Machine-learning estimates, not calculations

{"formula": "4H-SiC", "sg": "P63mc", "case": "Ba on Si's site next to F on C's site", "xc": "ML-predicted HSE06", "binding energy (positive if they attract) (Fermi level at the conduction band's bottom) [eV]": 3.35}
{"formula": "HfO2", "sg": "Pca21", "case": "La on Hf's site next to Lu on Hf's site", "xc": "ML-HSE06", "binding energy (positive if they attract) (La_Hf(+1) + Lu_Hf(-1) → La_Hf–Lu_Hf(0)) [eV]": 0.71}